Within ML-r2SCAN+rVV10, amorphous Ge21Sb60S19 (at.%) (remark: a learned potential made the glass) is found to have a volumetric mass density of 5.41 g/cm³. Within ML-r2SCAN+rVV10, amorphous Sb27Te39Se34 (at.%) (remark: a learned potential made the glass) is found to have a volumetric mass density of 5.52 g/cm³. amorphous (In2O3)0.564(Ga2O3)0.145(GeO2)0.291 was studied in ML-r2SCAN+rVV10 (remark: a learned potential made the glass), where its volumetric mass density equals 6.24 g/cm³. amorphous (Al2O3)0.65(La2O3)0.3(Ta2O5)0.05 was studied in ML-r2SCAN+rVV10 (remark: a learned potential made the glass), where its volumetric mass density equals 4.64 g/cm³. amorphous (P2O5)0.299(SiO2)0.507(B2O3)0.194 was studied in ML-r2SCAN+rVV10 (remark: a learned potential made the glass), where its volumetric mass density equals 2.30 g/cm³. Within ML-r2SCAN+rVV10, amorphous Fe78Y22 oxynitride with 37% N (remark: a learned potential made the glass) is found to have a volumetric mass density of 5.27 g/cm³. Within ML-r2SCAN+rVV10, amorphous Ga59Se21Zn20 oxide (remark: a learned potential made the glass) is found to have a volumetric mass density of 5.01 g/cm³. amorphous (Ta2O5)0.227(SiO2)0.417(TiO2)0.356 was studied in ML-r2SCAN+rVV10 (remark: a learned potential made the glass), where its volumetric mass density equals 4.77 g/cm³. Within ML-r2SCAN+rVV10, amorphous Sb69P8Se23 (at.%) (remark: a learned potential made the glass) is found to have a volumetric mass density of 5.72 g/cm³. Within ML-r2SCAN meta-GGA, amorphous Al46Fe28Nb22B4 (at.%) (remark: a learned potential made the glass) is found to have a volumetric mass density of 5.60 g/cm³. amorphous (TeO2)0.804(SiO2)0.138(La2O3)0.058 was studied in ML-r2SCAN+rVV10 (remark: a learned potential made the glass), where its volumetric mass density equals 5.29 g/cm³. Within ML-r2SCAN+rVV10, amorphous Ga20Te66Se14 (at.%) (remark: a learned potential made the glass) is found to have a volumetric mass density of 5.39 g/cm³. amorphous Ga14As33S53 (at.%) was studied in ML-r2SCAN+rVV10 (remark: a learned potential made the glass), where its volumetric mass density equals 3.42 g/cm³. amorphous La74Sr14Ti12 oxynitride with 17% N was studied in ML-r2SCAN+rVV10 (remark: a learned potential made the glass), where its volumetric mass density equals 5.74 g/cm³. Within ML-r2SCAN+rVV10, amorphous SnO2–In2O3–ZnO (69.5 mol% SnO2, 22 mol% In2O3, 8.5 mol% ZnO) (remark: a learned potential made the glass) is found to have a volumetric mass density of 6.66 g/cm³. Within ML-r2SCAN+rVV10, amorphous Ge38As19Te22Se21 (at.%) (remark: a learned potential made the glass) is found to have a volumetric mass density of 5.02 g/cm³. Within ML-r2SCAN+rVV10, amorphous Sr26Ga12S52Te10 (remark: a learned potential made the glass) is found to have a volumetric mass density of 4.05 g/cm³. amorphous Sn67Ga24Ge9 oxide was studied in ML-r2SCAN+rVV10 (remark: a learned potential made the glass), where its volumetric mass density equals 6.17 g/cm³. Within ML-r2SCAN meta-GGA, amorphous Co87Nb5B8 (at.%) (remark: a learned potential made the glass) is found to have a volumetric mass density of 8.72 g/cm³. amorphous Cr51Ni39P10 oxide was studied in ML-r2SCAN+rVV10 (remark: a learned potential made the glass), where its volumetric mass density equals 4.38 g/cm³. Within ML-r2SCAN+rVV10, amorphous P63Al37 oxide (remark: a learned potential made the glass) is found to have a volumetric mass density of 2.48 g/cm³. amorphous Sn15Ge29Se56 (at.%) was studied in ML-r2SCAN+rVV10 (remark: a learned potential made the glass), where its volumetric mass density equals 4.91 g/cm³. amorphous Si49B39Zr12 oxynitride with 12% N was studied in ML-r2SCAN+rVV10 (remark: a learned potential made the glass), where its volumetric mass density equals 2.53 g/cm³. Within ML-r2SCAN+rVV10, amorphous Au57C43 oxide (remark: a learned potential made the glass) is found to have a volumetric mass density of 6.17 g/cm³. amorphous Ge38Sb25Te37 (at.%) was studied in ML-r2SCAN+rVV10 (remark: a learned potential made the glass), where its volumetric mass density equals 5.67 g/cm³. amorphous Ge64Co36 oxynitride with 48% N was studied in ML-r2SCAN+rVV10 (remark: a learned potential made the glass), where its volumetric mass density equals 4.81 g/cm³. amorphous (Ta2O5)0.53(Ga2O3)0.179(ZrO2)0.291 was studied in ML-r2SCAN+rVV10 (remark: a learned potential made the glass), where its volumetric mass density equals 6.86 g/cm³. amorphous Co41Mo26Fe22Y11 was studied in ML-r2SCAN meta-GGA (remark: a learned potential made the glass), where its volumetric mass density equals 8.21 g/cm³. amorphous Si0.7Al0.27B0.03ON0.56 was studied in ML-r2SCAN+rVV10 (remark: a learned potential made the glass), where its volumetric mass density equals 2.74 g/cm³. Within ML-r2SCAN+rVV10, amorphous Ge32Sb37Te12Se19 (at.%) (remark: a learned potential made the glass) is found to have a volumetric mass density of 5.55 g/cm³. Within ML-r2SCAN meta-GGA, amorphous W84Zn7N9 (at.%) (remark: a learned potential made the glass) is found to have a volumetric mass density of 16.65 g/cm³. amorphous (Ta2O5)0.524(Al2O3)0.381(HfO2)0.095 was studied in ML-r2SCAN+rVV10 (remark: a learned potential made the glass), where its volumetric mass density equals 6.40 g/cm³.